Estimated by a model fitted to DFT

ML-HSE06 gives Ti occupying one Mg site paired with Zn at a site normally held by Mg at nearest-neighbour distance in rock-salt MgO a binding energy (positive if they attract) (Ti_Mg(+2) + Zn_Mg(+1) → Ti_Mg–Zn_Mg(+3)) of -0.66 eV.
ML-HSE06 predicts that an extra H atom between lattice sites with the Be-on-Al substitution as its nearest neighbour in α-Al2O3 has a binding energy when E_F lies at the valence band's top of 0.02 eV.
ML-estimated HSE06 predicts that a complex of the C_N substitutional defect and the As_N substitutional defect at nearest-neighbour separation in c-BN has a binding energy of the pair in charge state +1 of 1.54 eV.
estimated HSE06 gives O-site As with an adjacent O vacancy in the +1 charge state in HfSiO4 (space group I41/amd) (zircon-type) a migration barrier of 2.92 eV.